Calculated results with some random noise added

With approximate r2SCAN, we obtain for He migration by the interstitial mechanism in HfZrO4 (Pc) (ordered ferroelectric, charge 0) a migration barrier (within the (0 1 0) plane) of 1.46 eV.